A fitted model's guesses for real and hypothetical materials (not calculations).

| compound | space group | system | theory | result |
|---|---|---|---|---|
| tetragonal ordered Ba0.8Ca0.2F2 | I4/m, tetragonal | at 300 K | ML-r2SCAN | isotopically pure lattice thermal conductivity 3.21 W/(m K) |
| monoclinic CdAl9Cs7Ge8As18 | C2/m, monoclinic | temperature: 300 | ML-r²SCAN+rVV10 | mean lattice thermal conductivity with one isotope of each element at 300 K by the Boltzmann equation in r2SCAN 1.58 W/(m K) |
| triclinic Pu2La8P9N27 | P-1, triclinic | - | ML-r2SCAN | mean lattice thermal conductivity with one isotope of each element at 300 K by the Boltzmann equation in r2SCAN 3.8 W/(m K) |
| cubic Cu3Ge2Si3P6 | I-43m, cubic | - | ML-r²SCAN+rVV10 | mean lattice thermal conductivity with one isotope of each element at 300 K by the Boltzmann equation in r2SCAN 1.29 W/(m K) |
| tetragonal Zn2HgAl2Ge2S8 | P-4, tetragonal | temperature: 300 | ML-r2SCAN | mean lattice thermal conductivity with one isotope of each element at 300 K by the Boltzmann equation in r2SCAN 2.27 W/(m K) |
| orthorhombic GaZn2AgS4 | Pmn21, orthorhombic | - | ML-r²SCAN+rVV10 | mean lattice thermal conductivity with one isotope of each element at 300 K by the Boltzmann equation in r2SCAN 4.1 W/(m K) |
| monoclinic PbPt2Se6 | C2/m, monoclinic | at 300 K | ML-r²SCAN+rVV10 | isotopically pure lattice thermal conductivity 12.3 W/(m K) |
| tetragonal ZnMg16Te3S14 | P-4m2, tetragonal | - | ML-r²SCAN+rVV10 | mean lattice thermal conductivity with one isotope of each element at 300 K by the Boltzmann equation in r2SCAN 10.2 W/(m K) |
| trigonal Zn2SrP2 | P-3m1, trigonal | at 300 K | ML-r2SCAN | isotopically pure lattice thermal conductivity 7.4 W/(m K) |
| SnSi2As3 | C2/m | at 300 K | ML-r²SCAN+rVV10 | isotopically pure lattice thermal conductivity 15.0 W/(m K) |
| K2GaBO4 | P-3m1 | - | ML-r2SCAN | mean lattice thermal conductivity with one isotope of each element at 300 K by the Boltzmann equation in r2SCAN 2.56 W/(m K) |
| trigonal Gd2O2GeN2 | P-3m1, trigonal | - | ML-r2SCAN | mean lattice thermal conductivity with one isotope of each element at 300 K by the Boltzmann equation in r2SCAN 9.1 W/(m K) |